Values estimated by a neural network for real and hypothetical materials

PAlSO4 [I-4] | ML-r2SCAN shifted to the HSE06 gap + spin-orbit coupling | threshold energy for direct absorption of 10 per micrometer 6.45 eV
Rb4Ca4Sb4Br3Cl21 [P312, No. 149] | ML-r2SCAN shifted to the HSE06 gap + spin-orbit coupling | threshold energy for direct absorption of 10 per micrometer 3.47 eV
KSnIF2 [P21/m] | ML-r2SCAN+rVV10 shifted to the HSE06 gap | threshold energy for direct absorption of 10 per micrometer 4.00 eV
LaInS2 [P63/mmc] | ML-r2SCAN+rVV10 shifted to the HSE06 gap | threshold energy for direct absorption of 10 per micrometer 3.01 eV
Al2GeSe4 [C2, No. 5] | ML-r2SCAN+rVV10 shifted to the HSE06 gap | threshold energy for direct absorption of 10 per micrometer 2.68 eV
K9Na3Np8Ti4Se24 [C2/c] | ML-r2SCAN shifted to the HSE06 gap | threshold energy for direct absorption of 10 per micrometer 1.49 eV
NaNiPaSe3 [Cmcm] | ML-r2SCAN shifted to the HSE06 gap | threshold energy for direct absorption of 10 per micrometer 1.79 eV
CuHfO3 [R-3] | ML-r2SCAN shifted to the HSE06 gap | threshold energy for direct absorption of 10 per micrometer 3.51 eV
ZrMn2Ni10O18 [P4/mmm, No. 123] | ML-r2SCAN+U shifted to the HSE06 gap | threshold energy for direct absorption of 10 per micrometer 2.17 eV
Ba6Nd2Ti4O17 [P6_3/mmc, No. 194] | ML-r2SCAN shifted to the HSE06 gap | threshold energy for direct absorption of 10 per micrometer 5.20 eV
Rb2PaI5Cl [I4mm, No. 107] | ML-r2SCAN+rVV10 shifted to the HSE06 gap | threshold energy for direct absorption of 10 per micrometer 5.32 eV
C8H12Cl4MnN6 [P2_1/c, No. 14] | ML-r2SCAN+rVV10 shifted to the HSE06 gap | threshold energy for direct absorption of 10 per micrometer 5.17 eV